ML-r2SCAN predicts that Zr2PdAs2 (P63/mmc) has a lowest plasmon energy ħω_pl of 18.0 eV. ML-r²SCAN+rVV10 predicts that La₄Br₅F (Pm) has a lowest plasmon energy ħω_pl of 9.3 eV. ML-r2SCAN predicts that YGaSi3 (I4mm) has a lowest plasmon energy ħω_pl of 15.8 eV. ML-r2SCAN predicts that RhSr₄S₈ (C2/m) has a lowest plasmon energy ħω_pl of 13.5 eV. ML-r2SCAN predicts that Al₅RhIr₄ (P4/mmm) has a lowest plasmon energy ħω_pl of 21.8 eV. ML-r²SCAN+rVV10 gives Sc₄P₃ (R-3m) a lowest plasmon energy ħω_pl of 16.9 eV. ML-r2SCAN predicts that PtTa₂Ni (P4₂/mmc) has a lowest plasmon energy ħω_pl of 17.6 eV. ML-r2SCAN predicts that In₆Pd₃Sr₂ (I222) has a lowest plasmon energy ħω_pl of 11.1 eV. ML-r2SCAN predicts that NiCu₂FeLa₃Ge₄ (Immm) has a lowest plasmon energy ħω_pl of 14.2 eV. ML-r2SCAN gives Cd₂BaAg₂Ge₂ (R-3m) a lowest plasmon energy ħω_pl of 10.7 eV. ML-r²SCAN+rVV10 predicts that NiPdBaSb₂ (I-4m2) has a lowest plasmon energy ħω_pl of 12.1 eV. ML-r2SCAN gives RuIr₃Zr₈ (P4/mmm) a lowest plasmon energy ħω_pl of 13.8 eV. ML-r²SCAN+rVV10 gives VTaAsS₆ (C2/m) a lowest plasmon energy ħω_pl of 20.1 eV. ML-r2SCAN predicts that Ge₄Re₇Si₆ (Im-3m) has a lowest plasmon energy ħω_pl of 22.7 eV. ML-r2SCAN predicts that W₂Na₃ (P4₂/mnm) has a lowest plasmon energy ħω_pl of 8.2 eV. ML-r2SCAN gives Ga3Cu24GeW4 (Pmm2) a lowest plasmon energy ħω_pl of 15.8 eV. ML-r2SCAN predicts that Tl₃Er₅ (I4/mcm) has a lowest plasmon energy ħω_pl of 12.5 eV. ML-r2SCAN predicts that GaAg₆Mg (P-1) has a lowest plasmon energy ħω_pl of 7.8 eV. ML-r2SCAN gives Sc₅SiSe₅ (C2/m) a lowest plasmon energy ħω_pl of 1.4 eV. ML-r2SCAN gives PtHf₂N (Cmcm) a lowest plasmon energy ħω_pl of 14.8 eV. ML-r2SCAN gives Ga₃CuLu₂ (P3m1) a lowest plasmon energy ħω_pl of 14.4 eV. ML-r2SCAN predicts that AlZnPt₂ (I4/mmm) has a lowest plasmon energy ħω_pl of 18.7 eV. ML-r2SCAN gives AgMgYCa (P4mm) a lowest plasmon energy ħω_pl of 10.6 eV. ML-r2SCAN gives Mo₃Zn₁₀Nb₂Hf₅ (P3) a lowest plasmon energy ħω_pl of 16.7 eV. ML-r2SCAN gives Al8Ga8SiPPt10 (R3) a lowest plasmon energy ħω_pl of 17.9 eV. ML-r2SCAN predicts that CuNiY₂C (P4/mmm) has a lowest plasmon energy ħω_pl of 13.0 eV. ML-r2SCAN predicts that Fe₃In₂₈Al₄Mn₃₇Sc₇ (Cm) has a lowest plasmon energy ħω_pl of 13.6 eV. ML-r2SCAN gives BaRe (P6₃/mmc) a lowest plasmon energy ħω_pl of 8.2 eV. ML-r2SCAN gives Co₄PS₈ (C2/m) a lowest plasmon energy ħω_pl of 23.2 eV. ML-r2SCAN gives Co₄CaB₄ (P4₂/n) a lowest plasmon energy ħω_pl of 17.8 eV. ML-r2SCAN gives Al₅La₄Sr (P4/mmm) a lowest plasmon energy ħω_pl of 11.8 eV. ML-r2SCAN predicts that Sn₂In₇Zn₂Mg₉ (P-6m2) has a lowest plasmon energy ħω_pl of 11.5 eV.